Estimates for ideal, clean interfaces

At the ML-estimated r²SCAN+rVV10 level, YGe(001)/tetragonal YSi2(001) shows an ideal work of separation (W_sep) of 1.68 J m⁻².
According to ML-estimated r²SCAN+rVV10, Ba2ZnBi2(010)/SrWO4(101) has an ideal work of separation (W_sep) of 0.62 J m⁻².
At the ML-estimated r²SCAN+rVV10 level, Ge(111)/hexagonal CdS(0001)A shows an ideal work of separation (W_sep) of 1.21 J m⁻².
According to ML-estimated r²SCAN+rVV10, GaAs(111)A/ZrSe2(0001) has an ideal work of separation (W_sep) of 0.53 J m⁻².
According to ML-estimated r²SCAN+rVV10, F-43m ScNiSb(110) on P4/nmm BaHCl(001) has an ideal work of separation (W_sep) of 0.47 J m⁻².
According to ML-estimated r²SCAN+rVV10, Ni2B(101)/NiSb2(010) has an ideal work of separation (W_sep) of 2.47 J m⁻².
At the ML-estimated r²SCAN+rVV10 level, Na(111)/LaSn3(111) shows an ideal work of separation (W_sep) of 0.84 J m⁻².
According to ML-estimated r²SCAN+rVV10, TaN(10-10) [P-6m2]/V8N(110) has an ideal work of separation (W_sep) of 3.99 J m⁻².
At the ML-estimated r²SCAN+rVV10 level, Pm-3m CoAl(110) on R-3m Bi(01-12) shows an ideal work of separation (W_sep) of 1.78 J m⁻².
At the ML-estimated r²SCAN+rVV10 level, Mo(111)/MoN(11-20) shows an ideal work of separation (W_sep) of 4.25 J m⁻².
According to ML-estimated r²SCAN+rVV10, Pb(111) on an Y-terminated YB2(0001) substrate (remark: this method has passed no lab check, and failed one on pairs that react) has a separation work of 1.77 J m⁻².
At the ML-estimated r²SCAN+rVV10 level, AlO2H(100)/MgO(100) shows an ideal work of separation (W_sep) of 0.66 J m⁻².